# Neural-network predictions for real and hypothetical materials

We ran ML-r2SCAN+rVV10 on orthorhombic Ba4AuS3 [Pmmm, no. 47] and found that its plasma frequency ωp is 2.10 eV.